Machine-learning estimates, not calculations

Within surrogate r2SCAN, Be on interstitial sites [+2] in AlAs (F-43m) (zinc-blende) is found to have a migration energy of 0.49 eV.
Within surrogate HSE06, a nearest-neighbor pair of a Be atom occupying a Si site and B substituting for Si in zinc-blende SiGe (F-43m) (an ordered alloy) is found to have a binding energy for B_Si(-1) + Be_Si(-2) → B_Si–Be_Si(-3) of -0.69 eV.
Within surrogate r2SCAN, Si migration by the interstitial mechanism in GaSb (F-43m) (zinc-blende, charge 0) is found to have a migration enthalpy of 0.57 eV.
Within estimated HSE06, one N atom in place of a host C atom adjacent to an extra K atom between lattice sites in 4H-SiC is found to have a binding energy associated with N_C(+1) + K_i(+1) + 2 e⁻ → N_C–K_i(0) of 0.43 eV.
Within ML-estimated HSE06, phosphorus on the gallium site beside a carbon atom occupying a gallium site in monoclinic Ga2O3 (remark: shallow levels aren't counted) is found to have a thermodynamic +3/+1 level above the valence band of 3.17 eV.
Within ML-HSE06, a complex of strontium substituting for silicon and a V_N vacancy in β-Si3N4 is found to have a binding energy (positive if they attract) (between neutral defects) of 5.04 eV.
Be substituting for Al as a nearest neighbour of the Mo-on-Al substitution in wurtzite AlN was studied in ML-predicted HSE06, where its binding energy for Be_Al(-1) + Mo_Al(0) → Be_Al–Mo_Al(-1) equals 0.19 eV.
Within surrogate HSE06, W in place of one Ga atom beside Hf replacing a Ga atom in hexagonal GaN (remark: shallow levels aren't counted) is found to have a thermodynamic charge transition level (+1/0) from the valence band of 3.07 eV.
Within ML-HSE06, the C_Se substitutional defect in the first coordination shell of Mo at a site normally held by Zn in zinc-blende ZnSe (F-43m) is found to have a binding energy of the pair in charge state -1 of 1.4 eV.
La on Hf's site next to interstitial Mn in monoclinic HfO2 was studied in ML-HSE06, where its charge-neutral pair binding energy equals 3.25 eV.
Within surrogate HSE06, a single O atom replacing In directly beside an interstitial Be atom in bixbyite In2O3 (Ia-3) (remark: shallow levels aren't counted) is found to have an energy of the +2/+1 transition above the valence band top of 1.13 eV.
An interstitial Cl atom as a nearest neighbour of the In_Ti substitutional defect in tetragonal SrTiO3 was studied in ML-HSE06 (remark: shallow levels aren't counted), where its E(-1/-2) − E_VBM equals 2.65 eV.
A complex of fluorine on the sulfur site and tellurium at a sulfur site in 2H-MoS2 (P63/mmc) was studied in surrogate HSE06 (remark: shallow levels aren't counted), where its 0/-1 ionization level above the VBM equals 1.18 eV.
Within ML-predicted HSE06, the V_Ge defect as a nearest neighbour of a vacant Ge site in alpha-quartz GeO2 (P3121) (remark: shallow levels aren't counted) is found to have a -2/-4 level below the conduction band minimum of 0.78 eV.
Within ML-HSE06, interstitially diffusing Cr in the +1 charge state in Si (Fd-3m) (diamond-cubic) is found to have a diffusion barrier of 0.75 eV.
Arsenic at an indium site next to silicon replacing an indium atom in zinc-blende InP was studied in ML-estimated HSE06, where its binding energy (positive if they attract) (As_In(+1) + Si_In(+1) → As_In–Si_In(+2)) equals -0.18 eV.
Within ML-estimated r2SCAN, mobile interstitial Mn [0] in ZnO (wurtzite) is found to have a kinetic barrier to long-range diffusion of 0.54 eV.
Y substituting for Hf adjacent to a vacancy on the Hf sublattice in Hf0.5Zr0.5O2 in hafnia's polar orthorhombic form, with Hf and Zr in alternate (001) planes was studied in ML-predicted HSE06, where its binding energy (positive if they attract) (Y_Hf(-1) + v_Hf(-2) → Y_Hf–v_Hf(-3)) equals 0.05 eV.
A single C atom replacing N adjacent to the Ca_B substitutional defect in c-BN was studied in estimated HSE06, where its binding energy for E_F pinned at the valence band's top equals 2.11 eV.
Within ML-estimated HSE06, a complex of Hf on the Sn sublattice and Zr on the Sn sublattice at nearest-neighbour separation in rutile SnO2 (remark: shallow levels aren't counted) is found to have a location of ε(+1/0) above the valence band edge of 0.3 eV.
Ti on the Al site next to a K_i interstitial in α-Al2O3 was studied in ML-HSE06, where its complex binding energy for total charge +1 equals 0.18 eV.
F on O's site next to interstitial Cr in MgO (Fm-3m) was studied in ML-predicted HSE06 (remark: shallow levels aren't counted), where its +2/+1 thermodynamic level (from VBM) equals 4.3 eV.
Within estimated HSE06, the Ta_Si-Cr_i complex in zircon, ZrSiO4 is found to have a binding energy when E_F lies at the valence band's top of -0.92 eV.
Within ML-estimated r2SCAN, Y_int in charge state +3 in Ge (diamond-cubic) is found to have a migration energy of 1.32 eV.
Ba on Zr's site next to C on O's site in monoclinic ZrO2 was studied in surrogate HSE06, where its binding energy of the complex formed via Ba_Zr(-2) + C_O(0) → Ba_Zr–C_O(-2) equals 1.13 eV.
Zn_Ti bound to a nearest-neighbour Ti vacancy [-4] in TiO2 (I41/amd) (anatase) was studied in ML-estimated HSE06, where its migration enthalpy equals 2.31 eV.
The 1NN complex of P occupying one Si site with Sc occupying one Si site in hafnon, HfSiO4 was studied in ML-HSE06 (remark: shallow levels aren't counted), where its depth of the +1/0 level below the CBM equals 6.7 eV.
A complex of a Sr_Sn substitution and a Mn atom at an interstitial site in romarchite (SnO) was studied in ML-HSE06, where its fixed-charge binding energy for Sr_Sn(0) + Mn_i(+2) → Sr_Sn–Mn_i(+2) equals 0.1 eV.
K at an interstitial site in the first coordination shell of the V_N defect in sinoite (Si2N2O) was studied in estimated HSE06 (remark: shallow levels aren't counted), where its transition level below conduction band (0/-1) equals 1.41 eV.
Within ML-predicted r2SCAN, the interstitial Mn atom in the +1 charge state in Sc2O3 (bixbyite) is found to have a migration barrier of 0.93 eV.
Ge_int in the -2 charge state in YF3 (orthorhombic) was studied in estimated HSE06, where its migration barrier equals 0.96 eV.
Within surrogate HSE06, As in place of one Cd atom next to an extra, interstitial Ni atom in zinc-blende CdTe (F-43m) is found to have a binding energy of the 0 complex of 0.45 eV.